# Values estimated by a neural network for known or invented materials (not calculations)

Compound	Symmetry	Method	Mean electron effective mass [m_e]
CSe₆Sn₄	#9	ML-r2SCAN+rVV10	0.56
K₂Mo₂O₇	#2	ML-r²SCAN	12.5
Mg(N₃)₂·6H₂O	#69	ML-r2SCAN+rVV10	2.68
C₂H₈AgClN₂O₄	#14	ML-r2SCAN+rVV10	1.32
As₄Au₃Nd₃	#220	ML-r²SCAN	0.258
Cu2TiO3	C2/m	ML-r²SCAN	2.02
Cl₆MgPu	#4	ML-r2SCAN+rVV10	21.0
C₁₄H₁₀O₈	#15	ML-r²SCAN	4.8
B₃CrSb₄Te	#198	ML-r²SCAN	1.22
Ge₆Li₉S₂₄Sc₄U₃	#1	ML-r²SCAN	6.3
AgF₈RbY₂	#10	ML-r²SCAN	0.71
SrPd(SeO3)2	C2/c	ML-r²SCAN	4.1
orthorhombic AgCl₂Cs	-	ML-r2SCAN+rVV10	0.42
CH₅NiO₄As	#155	ML-r2SCAN+rVV10	4.6
H₂MoO₃RaSe	#8	ML-r²SCAN	1.79
InAlSe2	Cm	ML-r2SCAN+rVV10	0.36
NiH8C12BrN4Cl	Fdd2	ML-r2SCAN+rVV10	4.8
Br₂Ge₁₂H₈O₆S	#31	ML-r2SCAN+rVV10	1.10
C₅H₆AgN₃O₃	#1	ML-r2SCAN+rVV10	4.4
Dy₆Na₂Ni₂O₆Se₉U	#2	ML-r²SCAN	11.2
CaMg26O27	Fm-3m	ML-r2SCAN+rVV10	0.38
AuPbRbS₂	#13	ML-r2SCAN+rVV10	0.41
ScGe2PO8	I-4m2	ML-r²SCAN	0.50
C₁₂H₁₃N₇O₃	#2	ML-r2SCAN+rVV10	7.9
CCdCsFO₃	#189	ML-r²SCAN	0.54
Mg₃N₆Sr₂V	#2	ML-r²SCAN	2.9
H₂MnO₁₀P₃	#14	ML-r²SCAN	9.4
FrGeP	#129	ML-r2SCAN+rVV10	0.37
GeZr2O6	P-31m	ML-r²SCAN	0.70
Cu₂O₅Pb₃S₂Si₂	#11	ML-HSE06 with spin-orbit coupling where it matters, over all directions	0.51
GaGd₃O₁₀Se₂	#8	ML-r2SCAN+rVV10	2.31
BaO₃Pt	#62	ML-r²SCAN	3.2